Output of a DFT surrogate:

ML-r2SCAN run on OAgZn2 [P4/mmm] finished: sunlight absorbed by an opaque piece = 40 %
ML-r2SCAN run on Fe2BiO [I41/amd] finished: sunlight absorbed by an opaque piece = 45 %
ML-r2SCAN run on La5Ir2Zn5 [C2/m] finished: sunlight absorbed by an opaque piece = 39 %
ML-r2SCAN run on ThAgSbO [P4/nmm] finished: sunlight absorbed by an opaque piece = 59 %
ML-r2SCAN run on Hf5Mg4Be6Ge10 [R-3m] finished: sunlight absorbed by an opaque piece = 49 %
ML-r2SCAN run on V2Rh9Pt [P4/mmm] finished: sunlight absorbed by an opaque piece = 23 %
ML-r2SCAN run on UScS2 [R-3m] finished: sunlight absorbed by an opaque piece = 45 %
ML-r2SCAN run on CaNi4Sb2 [P42/mnm] finished: sunlight absorbed by an opaque piece = 42 %
ML-r2SCAN run on Sr2Ni3GaSi4 [P-4m2] finished: sunlight absorbed by an opaque piece = 42 %
ML-r2SCAN run on LaCuNb [Pmma] finished: sunlight absorbed by an opaque piece = 37 %
ML-r2SCAN run on ordered Ba0.5Sr0.5Al2Ge [P-6m2] finished: sunlight absorbed by an opaque piece = 51 %
ML-r2SCAN run on Cu2Ni3Si [P63/mmc] finished: sunlight absorbed by an opaque piece = 35 %
ML-r2SCAN run on Zr3Rh2Ni [P4/mmm] finished: sunlight absorbed by an opaque piece = 38 %
ML-r2SCAN run on Ba2Mg6Au3 [P-62m] finished: sunlight absorbed by an opaque piece = 26 %
ML-r2SCAN run on Ca2Rh2Pd15 [R-3m] finished: sunlight absorbed by an opaque piece = 32 %
ML-r2SCAN run on Al4Ni15Te24Mo9W10 [P4mm] finished: sunlight absorbed by an opaque piece = 53 %
ML-r2SCAN run on Zr2Cu2Ir4Rh [C2/m] finished: sunlight absorbed by an opaque piece = 38 %
ML-r2SCAN run on In2Rh3Ge [Cmmm] finished: sunlight absorbed by an opaque piece = 44 %
ML-r2SCAN run on La5Ir2As5 [C2/m] finished: sunlight absorbed by an opaque piece = 56 %
ML-r2SCAN run on Cr8WMo2 [C2/m] finished: sunlight absorbed by an opaque piece = 40 %
ML-r2SCAN run on Ca2Re9SnGeRh4 [Cc] finished: sunlight absorbed by an opaque piece = 42 %
ML-r2SCAN run on LiMg2ScPd4Au5 [I4/mmm] finished: sunlight absorbed by an opaque piece = 35 %
ML-r2SCAN run on Ca4VPd2Rh [P2/m] finished: sunlight absorbed by an opaque piece = 42 %
ML-r2SCAN run on ScMn2Al2Fe [P21/c] finished: sunlight absorbed by an opaque piece = 42 %
ML-r²SCAN+rVV10 run on Ho2Tm4Ag3Ge3As3 [P4/mmm] finished: sunlight absorbed by an opaque piece = 54 %
ML-r2SCAN run on In2GaSn3 [Cmmm] finished: sunlight absorbed by an opaque piece = 12 %
ML-r2SCAN run on Pd5AlSb [P4/mmm] finished: sunlight absorbed by an opaque piece = 34 %
ML-r2SCAN run on sylvanite AgAuTe4 finished: sunlight absorbed by an opaque piece = 47 %
ML-r2SCAN run on La2Au3Zn4Al [P-4m2] finished: sunlight absorbed by an opaque piece = 34 %
ML-r2SCAN run on Ca3Zn4Sn4 [C2/m] finished: sunlight absorbed by an opaque piece = 45 %
ML-r2SCAN run on La2Pt3Zn4Sn [P-4m2] finished: sunlight absorbed by an opaque piece = 39 %
ML-r2SCAN run on HfSc3Zn4 [I-4m2] finished: sunlight absorbed by an opaque piece = 48 %